Machine-learning estimates, not calculations

formula; symmetry; case; method; result
alpha-quartz SiO2; P3221; S–F defect pair (SO–FO); surrogate HSE06; binding energy (positive if they attract) (Fermi level at the conduction band's bottom) 0.72 eV
wurtzite AlN; P63mc; Ga on Al's site next to Sn on Al's site; surrogate HSE06; binding energy (positive if they attract) (Ga_Al(0) + Sn_Al(+1) → Ga_Al–Sn_Al(+1)) 0 eV
bixbyite In2O3; -; S–S defect pair (SO–SO); ML-estimated HSE06; binding energy (positive if they attract) (S_O(0) + S_O(0) → S_O–S_O(0)) 0.21 eV
θ-Al2O3; C2/m; Cu–S defect pair (Cu_i–S_O); ML-predicted HSE06; binding energy (positive if they attract) (S_O(0) + Cu_i(+1) → S_O–Cu_i(+1)) 0.51 eV
wurtzite GaN; P63mc; Zr–Cd defect pair (ZrGa–CdGa); estimated HSE06; binding energy (positive if they attract) (Cd_Ga(0) + Zr_Ga(+1) → Cd_Ga–Zr_Ga(+1)) 0.17 eV
beta-Ga2O3; -; Li–vacancy defect pair (Li_i–V_O); estimated HSE06; binding energy (positive if they attract) (between neutral defects) 0.17 eV
alpha-SnO; P4/nmm; vacancy–Li defect pair (VSn–LiSn); ML-estimated HSE06; binding energy (positive if they attract) (Li_Sn(-1) + v_Sn(-2) + h⁺ → Li_Sn–v_Sn(-2)) 0.12 eV
diamond cubic Si; Fd-3m; interstitial vanadium complexed with a Zn substitutional; estimated HSE06; binding energy (positive if they attract) (between neutral defects) 2.62 eV
MgO; Fm-3m; P on O's site next to Y on Mg's site; ML-estimated HSE06; binding energy (positive if they attract) (P_O(+5) + Y_Mg(+1) → P_O–Y_Mg(+6)) -1.84 eV
cubic diamond (C); -; Cl–Pd defect pair (Cl_i–Pd_C); ML-predicted HSE06; binding energy (positive if they attract) (Pd_C(-1) + Cl_i(0) → Pd_C–Cl_i(-1)) 3.38 eV
rhombohedral perovskite LaAlO3; -; H–Zn defect pair (H_i–Zn_Al); ML-HSE06; binding energy (positive if they attract) (between neutral defects) 5.23 eV
diamond-cubic Ge; Fd-3m; Cu–vacancy defect pair (Cu_i–V_Ge); estimated HSE06; binding energy (positive if they attract) (v_Ge(-2) + Cu_i(+1) → v_Ge–Cu_i(-1)) 1.35 eV
monoclinic HfO2; P21/c; As on Hf's site next to In on Hf's site; ML-HSE06; binding energy (positive if they attract) (As_Hf(-3) + In_Hf(-1) → As_Hf–In_Hf(-4)) -0.38 eV
ZB GaAs; -; Cd–Al defect pair (CdGa–AlGa); estimated HSE06; binding energy (positive if they attract) (Fermi level at the conduction band's bottom) 0.01 eV
cubic Y2O3; -; Co–Be defect pair (Co_i–Be_i); ML-estimated HSE06; binding energy (positive if they attract) (Be_i(0) + Co_i(-1) → Be_i–Co_i(-1)) 0.39 eV
rutile GeO2; P42/mnm; Si on Ge's site next to interstitial K; estimated HSE06; binding energy (positive if they attract) (between neutral defects) 0.13 eV
ceria (cerium dioxide); -; Nb-for-Ce substitution complexed with a Ge-for-Ce substitution; ML-predicted HSE06; binding energy (positive if they attract) (Ge_Ce(+1) + Nb_Ce(+1) → Ge_Ce–Nb_Ce(+2)) 0.35 eV
HfZrO4; Pc; Fe on Hf's site next to Sr on Hf's site, an ordered alloy; ML-estimated HSE06; binding energy (positive if they attract) (between neutral defects) 0.81 eV
hafnon (HfSiO4); -; Hf–Be defect pair (HfO–BeHf); ML-estimated HSE06; binding energy (positive if they attract) (Be_Hf(-2) + Hf_O(+4) → Be_Hf–Hf_O(+2)) 5.26 eV
3C-SiC; F-43m; P on Si's site next to a vacancy of Si; ML-predicted HSE06; binding energy (positive if they attract) (between neutral defects) 1.54 eV
monoclinic ZrO2; P21/c; Sn–Se defect pair (SnZr–SeO); ML-estimated HSE06; binding energy (positive if they attract) (Se_O(0) + Sn_Zr(0) → Se_O–Sn_Zr(0)) 0.56 eV
beta-Si3N4; -; Mn–Sc defect pair (Mn_i–Sc_Si); ML-HSE06; binding energy (positive if they attract) (Fermi level at mid-gap) 1.1 eV
zinc blende SiGe; -; Br–As defect pair (BrGe–AsSi), chemically ordered alloy; estimated HSE06; binding energy (positive if they attract) (As_Si(+1) + Br_Ge(+1) → As_Si–Br_Ge(+2)) 0.43 eV
zinc blende CdTe; F-43m; S–Li defect pair (STe–LiCd); ML-predicted HSE06; binding energy (positive if they attract) (Fermi level at the valence band's top) 0.21 eV